Estimates, from a fitted model

# ML-estimated tensile modulus [GPa]
S7Os6 (No. 166) | 200
ErHS | 160
Ta0.1Fe0.9 | 220
Ti2.14Cu0.86 | 140
Pt3Ni | 230
YB3.25Ga0.75H20N | 18
Ni0.4Zr0.6 | 100
Ga4HgTe7 | 47